{"compound": "TaNaTeO6", "space_group": "P4122", "system": "neutral V_O, μ_O at the O-rich limit", "method": "ML-hybrid DFT (HSE06)", "energy of formation [eV]": 2.36}
{"compound": "Ba2TaP3", "space_group": "C2/c", "system": "neutral Ba vacancy, Ba-rich", "method": "ML-DFT (r2SCAN)", "energy of formation [eV]": 4.72}
{"compound": "La7Zn8Ge5Mo", "space_group": "P4/nmm", "system": "neutral Ge vacancy, Ge-rich", "method": "ML-DFT (r2SCAN)", "energy of formation [eV]": 2.51}
{"compound": "W4Cu3CaO12", "space_group": "Im-3", "system": "neutral V_O, μ_O at the O-rich limit", "method": "ML-DFT-PBEsol", "energy of formation [eV]": 4.90}
{"compound": "Ru2LiSi", "space_group": "Fm-3m", "system": "neutral V_Ru, μ_Ru at the Ru-rich limit", "method": "ML-DFT (r2SCAN)", "energy of formation [eV]": 0.61}
{"compound": "Ba2PdBr2", "space_group": "P-3m1", "system": "neutral Br vacancy, Br-rich", "method": "ML-r2SCAN+rVV10", "energy of formation [eV]": 3.79}
{"compound": "GaBa2LiS4", "space_group": "P21/m", "system": "neutral V_S, μ_S at the S-rich limit", "method": "ML-DFT (r2SCAN)", "energy of formation [eV]": 3.00}
{"compound": "Ir2FeW", "space_group": "Cmcm", "system": "neutral V_Fe, μ_Fe at the Fe-rich limit", "method": "ML-DFT (r2SCAN)", "energy of formation [eV]": 2.26}
{"compound": "Co5SiC2", "space_group": "I4/mcm", "system": "neutral V_Co, μ_Co at the Co-rich limit", "method": "ML-DFT (r2SCAN)", "energy of formation [eV]": 0.63}
{"compound": "Al2Mn3Ge", "space_group": "C2/m", "system": "neutral V_Mn, μ_Mn at the Mn-rich limit", "method": "ML-DFT (r2SCAN)", "energy of formation [eV]": 0.88}
{"compound": "CuAgO2", "space_group": "Pmmm", "system": "neutral V_O, μ_O at the O-rich limit", "method": "ML-DFT (r2SCAN)", "energy of formation [eV]": 1.25}
{"compound": "Sc5OS5", "space_group": "C2/m", "system": "neutral V_O, μ_O at the O-rich limit", "method": "ML-DFT (r2SCAN)", "energy of formation [eV]": 6.01}
{"compound": "Ru2Ba3O7", "space_group": "I4/mmm", "system": "neutral V_Ba, μ_Ba at the Ba-rich limit", "method": "ML-DFT (r2SCAN)", "energy of formation [eV]": 5.58}
{"compound": "LiKSe", "space_group": "I41md", "system": "neutral V_Se, μ_Se at the Se-rich limit", "method": "ML-hybrid DFT (HSE06)", "energy of formation [eV]": 4.75}
{"compound": "PdLaI2", "space_group": "Cmcm", "system": "neutral V_La, μ_La at the La-rich limit", "method": "ML-DFT (r2SCAN)", "energy of formation [eV]": 3.86}
{"compound": "Y5Mn2AsN2", "space_group": "Pbca", "system": "neutral Mn vacancy, Mn-rich", "method": "ML-DFT (r2SCAN)", "energy of formation [eV]": 1.05}